compound & method & remark & average distance between bonded atoms [Å] \\
\hline
a-Ti–Ta–Mg–O (18.4 at.% Ti, 9.7 at.% Ta, 5.4 at.% Mg and 66.5 at.% O) & ML-r²SCAN+rVV10 & a learned potential made the glass & 1.964 \\
a-Si–Mg–O–N (32.3 at.% Si, 3.6 at.% Mg, 55.8 at.% O and 8.3 at.% N) & ML-r²SCAN+rVV10 & a learned potential made the glass & 1.685 \\